# Machine-learning estimates (not first-principles results)

Co0.5Sr0.44Zr0.06 metallic glass by ML-r²SCAN (remark: a learned potential made the glass) -> formation energy 0.1 eV/atom
a-Te0.59In0.26Sb0.15 by ML-r2SCAN+rVV10 (remark: a learned potential made the glass) -> formation energy -0.2 eV/atom
a-Ca0.65Ta0.23Al0.07Si0.05O1.43 by ML-r2SCAN+rVV10 (remark: a learned potential made the glass) -> formation energy -3.2 eV/atom
amorphous Ga50Ca25Cr13Si12 oxide by ML-r2SCAN+rVV10 (remark: a learned potential made the glass) -> formation energy -2.5 eV/atom
amorphous As48Te24Se28 by ML-r2SCAN+rVV10 (remark: a learned potential made the glass) -> formation energy 0.1 eV/atom
a-S0.55Sb0.32Ag0.07In0.06 by ML-r2SCAN+rVV10 (remark: a learned potential made the glass) -> formation energy -0.2 eV/atom
Fe0.46Co0.3Zr0.24 metallic glass by ML-r²SCAN (remark: a learned potential made the glass) -> formation energy 0.0 eV/atom
amorphous C91B5Si4 at 2.232 g/cm³ by ML-r2SCAN+rVV10 (remark: a learned potential made the glass) -> formation energy 0.6 eV/atom